Machine-learning estimates, not calculations

tetragonal SrTiO3 [I4/mcm], Li on Ti's site next to Mg on Ti's site / ML-estimated hybrid DFT (HSE06) / pairing energy (isolated defects minus complex) for Fermi level at the host's own trapped hole's level: 0.82 eV
BAs [F-43m], Se migration by the interstitial mechanism, zinc-blende, charge -2 / ML-predicted DFT (r2SCAN) / migration barrier: 1.71 eV
sinoite (disilicon dinitride oxide), Na incorporated on the Si sublattice paired with Sc incorporated on the Si sublattice (Na_{Si}–Sc_{Si}) / ML-predicted hybrid DFT (HSE06) / pairing energy (isolated defects minus complex) for Na_{Si}^-2 + Sc_{Si}^-1 -> (Na_{Si}–Sc_{Si})^-3: -0.71 eV
SnO (tin monoxide) [P4/nmm], Ta hopping between interstitial positions, tetragonal, 3+ charge state / estimated hybrid DFT (HSE06) / migration barrier: 1.32 eV
CuAu-I ordered InGaAs2, In antisite on the As site paired with the Li interstitial (In_{As}–Li_{i}), an ordered alloy / ML-estimated hybrid DFT (HSE06) / pairing energy (isolated defects minus complex) for neutral pair from neutral constituents: 0.78 eV
HfZrO4 (HZO) [Pc], Se incorporated on the O sublattice paired with an O vacancy defect (Se_{O}–Vac_{O}), an ordered alloy / estimated hybrid DFT (HSE06) / pairing energy (isolated defects minus complex) for Se_{O}^+4 + Vac_{O}^+2 -> (Se_{O}–Vac_{O})^+6: -0.2 eV
hexagonal La2O3 [P-3m1], Ba on La's site next to C on La's site / surrogate hybrid DFT (HSE06) / pairing energy (isolated defects minus complex) for Ba_{La}^-1 + C_{La}^-3 -> (Ba_{La}–C_{La})^-4: 0.08 eV
zinc-blende AlAs [F-43m], vacancy of As next to a vacancy of As / surrogate hybrid DFT (HSE06) (remark: shallow levels aren't counted) / (0/+2) level relative to the valence band maximum: 0.89 eV
α-Al2O3 [R-3c], Mn on Al's site next to interstitial O / surrogate hybrid DFT (HSE06) (remark: shallow levels aren't counted) / (0/+1) level relative to the valence band maximum: 2.03 eV
monoclinic ZrO2 [P21/c], P on O's site next to Y on Zr's site / estimated hybrid DFT (HSE06) (remark: shallow levels aren't counted) / (-2/0) level relative to the valence band maximum: 2.8 eV
HfSiO4 (hafnium silicate) [I4_1/amd], Ga incorporated on the Hf sublattice paired with P incorporated on the Si sublattice (Ga_{Hf}–P_{Si}) / ML-hybrid DFT (HSE06) (remark: shallow levels aren't counted) / (-4/-2) level relative to the valence band maximum: 6.76 eV
wurtzite GaN [P63mc], Ni on Ga's site next to Sc on Ga's site / ML-estimated hybrid DFT (HSE06) / pairing energy (isolated defects minus complex) for Ni_{Ga}^+1 + Sc_{Ga}^0 -> (Ni_{Ga}–Sc_{Ga})^+1: 0.05 eV
zinc-blende InP [F-43m], Li on In's site next to a vacancy of In / ML-predicted hybrid DFT (HSE06) / pairing energy (isolated defects minus complex) for Li_{In}^-2 + Vac_{In}^-2 -> (Li_{In}–Vac_{In})^-4: -0.76 eV
anatase (titanium dioxide), As incorporated on the O sublattice paired with Cl incorporated on the O sublattice (As_{O}–Cl_{O}) / estimated hybrid DFT (HSE06) / pairing energy (isolated defects minus complex) for Fermi energy at the conduction band edge: 0.24 eV
cuprite (cuprous oxide), N incorporated on the O sublattice paired with Ti incorporated on the Cu sublattice (N_{O}–Ti_{Cu}) / estimated hybrid DFT (HSE06) (remark: shallow levels aren't counted) / (0/+1) level relative to the valence band maximum: 0.05 eV
low quartz (silica), B incorporated on the Si sublattice paired with P incorporated on the O sublattice (B_{Si}–P_{O}) / surrogate hybrid DFT (HSE06) (remark: shallow levels aren't counted) / (+2/+4) level relative to the valence band maximum: 0.67 eV